Estimates, from a fitted model

CaZrO<sub>0.42</sub>S<sub>2.58</sub> shows an ML-estimated band gap of around 2.62 electron-volts.
O8Te2Zr shows an ML-estimated band gap of around 4.89 electron-volts.
Zn<sub>2</sub>NaBI<sub>2</sub>O<sub>3</sub> shows an ML-estimated band gap of around 5.02 electron-volts.
Y26Ir8In9 shows an ML-estimated melting point of around 1400 kelvin.